ML-r²SCAN+rVV10 predicts that Ti-terminated Mn5Si3-structured Ti<sub>5</sub>Si<sub>3</sub>(0001) covered by Ti(0001) (remark: this method failed a lab check) has a work of separation (WoS) of 3.83 J/m^2.

ML-r²SCAN predicts that MgB2O4 [P21] has an ε<sub>s</sub> of 9.2.

ML-r²SCAN with HSE06's shift gives amorphous 65.9TiO<sub>2</sub>–24.2ZrO<sub>2</sub>–9.9Y<sub>2</sub>O<sub>3</sub> (mol%) (remark: a learned potential made the glass; this method failed a lab check) a predicted optical band gap (Tauc) of 4.22 eV.

ML-r²SCAN+rVV10 predicts that a neutral vacant O site (VO) in TaInO<sub>3</sub> [R-3, no. 148] (O-rich) has a formation energy of 5.95 eV.

ML-r²SCAN with hybrid band edges predicts that a Si<sub>0.9</sub>Mg<sub>0.1</sub>O<sub>1.9</sub>/Ge gate stack (remark: a learned potential made the glass; this method failed a lab check) has a conduction band offset (barrier for electrons) of 4.27 eV.

ML-HSE06 gives HfCa<sub>2</sub>O<sub>4</sub> [P4<sub>2</sub>/ncm, no. 138] an electronic part of the relative permittivity (ε<sub>el</sub>) of 3.46.

ML-r²SCAN with HSE06 band edges predicts that a native S interstitial (S<sub>i</sub>) in ZnMg<sub>5</sub>S<sub>6</sub> [Pmm2, no. 25] (remark: further charges may be stable) has a (+/0) donor level above the valence band of 0.65 eV.

ML-r²SCAN+rVV10 predicts that Au<sub>5</sub>CuSe<sub>3</sub> [P4/nmm, no. 129] has a predicted bandgap of 0.00 eV.

ML-HSE06 + SOC gives Zn0.375Cd0.625Se/In0.75Al0.25As on Cd0.25Mg0.75Se(110) (remark: this method failed a lab check) a conduction band discontinuity ΔE<sub>c</sub> (positive if higher in In<sub>0.75</sub>Al<sub>0.25</sub>As) of 0.02 eV.

ML-r²SCAN with HSE06's shift gives Ge<sub>35</sub>Ga<sub>27</sub>Zn<sub>38</sub> metallic glass (remark: a learned potential made the glass; this method failed a lab check) a predicted optical band gap (Tauc) of 0.91 eV.

ML-r²SCAN predicts that AlZr<sub>5</sub>Sb<sub>3</sub> [P6<sub>3</sub>/mcm, no. 193] has a rigidity modulus of 72 GPa.

ML-r²SCAN predicts that the (001) surface of Ta3AlSi5 [C2] has a H adsorption energy (r2SCAN) of -0.50 eV.

ML-r²SCAN+rVV10 with HSE06 band edges gives a NbAu<sub>2</sub>(11-20) contact on Ta<sub>2</sub>O<sub>5</sub>(100) (remark: this method failed a lab check) a φ<sub>Bn</sub> of 0.79 eV.

ML-HSE06 gives amorphous 83.7SiO<sub>2</sub>–9.3Al<sub>2</sub>O<sub>3</sub>–7La<sub>2</sub>O<sub>3</sub> (mol%) (remark: a learned potential made the glass) a predicted E<sub>gap</sub> (incl. tail states) of 5.75 eV.

ML-r²SCAN gives CuV<sub>3</sub>Ta<sub>2</sub> [P6<sub>3</sub>/mmc, no. 194] a plasma frequency of 2.94 eV.

an ML model of the study of adsorption in HSE06 (starting from r²SCAN's structures) gives the (20-1) facet of Cu<sub>5</sub>Co<sub>5</sub>FeMnGe<sub>6</sub> [P2/m, no. 10] an energy of adsorption of CH<sub>3</sub> from the Heyd–Scuseria–Ernzerhof (HSE06) functional of 0.54 eV.

ML-HSE06 + SOC gives the Ga<sub>0.5625</sub>In<sub>0.4375</sub>As–Al<sub>0.8125</sub>In<sub>0.1875</sub>As heterointerface, (110) orientation, at the in-plane lattice constant of InP (remark: this method failed a lab check) a valence band discontinuity ΔE<sub>v</sub> (positive if higher in In<sub>0.4375</sub>Ga<sub>0.5625</sub>As) of 0.35 eV.

ML-r²SCANh gives Al<sub>2</sub>Ac<sub>3</sub>B<sub>6</sub>SbO<sub>18</sub> [P1, no. 1] an ε<sub>s</sub> of 11.6.

ML-r²SCAN gives the (110) surface of Cs4Te2IBrCl10 [P4mm] a γ<sub>surf</sub> of 0.11 J/m^2.

ML-r²SCAN gives Ga<sub>2</sub>Rh<sub>2</sub>ScLa [P-3m1, no. 164] an enthalpy of formation of -0.89 eV/atom.

ML-r²SCAN+rVV10 gives Hf<sub>5</sub>Te<sub>6</sub> [P-31m, no. 162] an enthalpy of formation of -0.78 eV/atom.

ML-r²SCAN+rVV10 predicts that AlIn<sub>2</sub>N<sub>3</sub> [I-4m2, no. 119] (at 300 K) has a lattice contribution to thermal conductivity in the isotopically pure limit of 64 W/(m·K).

ML-r²SCAN+rVV10 gives TlMnScBr6 (thallium manganese scandium bromide) [P-31c, #163] a predicted bandgap of 2.57 eV.

ML-r²SCAN+rVV10 gives amorphous Si70Te27Ti3 oxide (remark: a learned potential made the glass) an energy of formation of -2.46 eV/atom.